Compound, Space group, Case, Method, Remark, Result
PrTaZnIr2, "Immm, no. 71", -, ML-DFT-r2SCAN, -, Drude plasma frequency 3.72 eV
crystalline MoV on amorphous ZrO2 with 2 O/nm² between them, -, -, ML-DFT-r2SCAN, a learned potential made the glass; this method failed a lab check, effective workfunction Φ_eff 3.84 eV
AsP2O3F15, P-1, (011) surface, ML-r2SCAN+rVV10, -, ionization potential (IP) 10.08 eV
CaAg2SiS4, "I-42m, no. 121", -, ML-DFT-r2SCAN, -, incompressibility 56 GPa
Y2Ag2P2PdO11, C2/c, -, ML-DFT-HSE06, -, predicted band gap Eg 2.41 eV
"Fm-3m NiSi2(110)/Pm-3m TaIr3(110), lattice match 3", -, -, ML-r2SCAN+rVV10, this method failed a lab check, interfacial work of separation 4.87 J/m²
amorphous Si89Ti11 oxide, -, -, ML-DFT-r2SCAN, a learned potential made the glass, energy of formation (E_form) -2.94 eV per atom
Cd2SnGeP4, "I-4, no. 82", indium dopant on a cadmium site (In_Cd), ML-r2SCAN with HSE06 band edges, further charges may be stable, trap level Et − Ev (0/+) 1.42 eV
TlCaVO4, "Pnma, no. 62", vacant oxygen site (Va_O), ML-DD-RSH-CAM, further charges may be stable, trap level Et − Ev (0/+) 3.65 eV
NiAl(110) bonded to AlF3(11−20), -, -, ML-r2SCAN+rVV10, this method failed a lab check, interfacial work of separation 0.28 J/m²
LaScRh2Ga2, I-42m, -, ML-DFT-r2SCAN, -, predicted band gap Eg 0.00 eV
Hf3GeO8, "I-42m, no. 121", "aluminum dopant on a germanium site (Al_Ge), at the defect's most favorable μ limit", ML-r2SCAN with HSE06 band edges, further charges may be stable, defect formation energy E^f for a mid-gap Fermi level -0.47 eV
Cu2ZnSnS4, I-42m, -, ML-DFT-HSE06, -, electronic contribution to the dielectric constant 7.30
In0.8125Ga0.1875P/GaAs0.4375Sb0.5625 on InP(001), -, -, ML-HSE06+SOC, this method failed a lab check, VBM of In0.8125Ga0.1875P relative to GaAs0.4375Sb0.5625 -0.80 eV
Ag2ZnIS4, I-42m, -, ML-DFT-r2SCAN, -, Drude plasma frequency 2.16 eV
NaTaO3/NaSbO3 interface on YGaO3(001), -, -, an ML model of a dielectric-dependent hybrid+SOC, this method failed a lab check, VBM of NaTaO3 relative to NaSbO3 0.47 eV
MgRh4Zn2Si, "P4/mmm, no. 123", (110) slab, ML-DFT-r2SCAN, -, surface energy 1.92 J/m²
Li2Ga2SiSn2Pd2Pt2, F-43m, -, ML-DFT-r2SCAN, -, Drude plasma frequency 6.59 eV
In2WO7, "C2/c, no. 15", -, ML-r2SCAN+rVV10, -, hole effective mass mh* 5.1 m₀
Pm-3m TiRe(100)/Fm-3m CdO(100), -, -, ML-r2SCAN+rVV10 with HSE06 band edges, this method failed a lab check, ΦBn -1.07 eV
Na2AgPS4, I-42m, "Ag migration by the vacancy mechanism, charge: 2, path: the easiest", ML-HSE06 on a learned potential's paths, -, Em 0.55 eV
single-layer antimonene/Pb(110) interface, -, -, ML-r2SCAN+rVV10 with HSE06 band edges, this method failed a lab check, ΦBn 0.64 eV
Nb2Se, "C2/m, no. 12", -, ML-r2SCAN+D4, -, formation energy per atom -0.63 eV per atom
MnReSbO7, "P-3, no. 147", -, ML-r2SCAN+U and HSE06, -, εs 8.4
film of Zr2Ga on diamond(001), -, -, ML-DFT-r2SCAN, -, interface energy 2.99 J/m²
Zn3MoO6, Pnma, "Mo and Zn on each other's sites, charge: 0", ML-DFT-r2SCAN, -, E_f (close antisite pair) 2.33 eV
FrBa14Mg7PH43, "Amm2, no. 38", -, ML-r2SCAN and r2SCAN+rVV10, -, electronic contribution to the dielectric constant 4.28
amorphous Te0.63As0.22Ge0.09Sb0.06, -, -, ML-r2SCAN+rVV10, a learned potential made the glass, Young's modulus (Y) 20.0 GPa
amorphous Ge16As30Te54, -, -, ML-r2SCAN with HSE06's shift, a learned potential made the glass; this method failed a lab check, predicted E_Tauc 0.68 eV
FeAgTe4Pd2S4, "R3, no. 146", -, ML-r2SCAN+rVV10, -, predicted band gap Eg 0.00 eV
Mg2RhCu2, "R-3m, no. 166", -, ML-DFT-r2SCAN, -, formation energy per atom -0.20 eV per atom
YbSb2S4, "Pnma, no. 62", (210) slab, ML-DFT-r2SCAN, -, E_vac − EF 4.41 eV